This document contains no calculations or measurements, only machine-learned estimates of what each named method would give. Some random noise has been added.

For Mo (110) on Ni2Si (100) with magnesium at a coverage of 0.55 ML between them (remark: not checked against measurements), estimated r2SCAN meta-GGA gives the impurity-modified work of separation as 2.4 J/m2.
This section concerns an overlayer of Ir (111) on MoB2 (10-14) with an amount of chlorine equivalent to 1/4 ML at the buried interface (remark: not checked against measurements), whose film-substrate work of separation (including relaxation, with the impurity remaining on the surface where it is more stable) in estimated r2SCAN meta-GGA is 0.8 J/m2.
Using estimated r2SCAN+rVV10, we find that the interfacial work of separation (both surfaces relaxed, impurity retained by the one that binds it more strongly) for Au (001) on LiYF4 (112) with a sheet density of 9.9e14 manganese atoms per cm² trapped beneath the film (remark: this method failed a lab check: a work of adhesion's change between two substrates) is about 0.9 J/m2.
Turning to TiAl (101) bonded to TaN-ended Ta2N (11-21) with sulfur at an areal density of 5.9 nm^-2 in between (remark: this method has passed no lab check, and failed one on pairs that react), the estimated r2SCAN+rVV10 interfacial work of separation (both surfaces relaxed, impurity retained by the one that binds it more strongly) amounts to about 1.6 J/m2.
When a film of Au (111) on Ta2Si (112) with chromium at 1 monolayer coverage at the interface (remark: this method has passed no lab check, and failed one on pairs that react) is treated with estimated r2SCAN+rVV10, the relaxed work of separation (cost per unit area of detaching the film, with the impurity on the more favourable face) is 3.4 J/m2.
For VB (111) covered first with 2.9 sulfur atoms per square nanometre and then with Co (0001) (remark: not checked against measurements), the separation energy per unit area (after relaxation, impurity kept on the side that minimizes the energy) expected from estimated r2SCAN meta-GGA is 4.19 J/m2.
The estimated r2SCAN+rVV10 result for the work of adhesion (energy per area to part the interface into relaxed surfaces, leaving the impurity where the energy is lower) of Fe (110) deposited over carbon at 0.57 monolayer coverage on ZnF2 (110) (remark: this method failed a lab check: a work of adhesion's change between two substrates) is 1.0 J/m2.
For Al-ended Ti2AlC (0001) coated with Sr (111), with 6.7 atoms of hydrogen per square nanometre at the boundary (remark: not checked against measurements), the relaxed separation work expected from estimated r2SCAN meta-GGA is about 1.0 J/m2.
If estimated r2SCAN+rVV10 is used for the Pd (001)/Y2O3 (110) boundary decorated with 0.20 ML of phosphorus (remark: this method failed a lab check: a work of adhesion's change between two substrates), the resulting work of separation is 1.9 J/m2.
If estimated r2SCAN+rVV10 is used for Au (001) deposited over 4.3e14 atoms/cm² of manganese on Ru-ended RuSi (111) (remark: this method has passed no lab check, and failed one on pairs that react), the resulting relaxed work of separation is 3.10 J/m2.
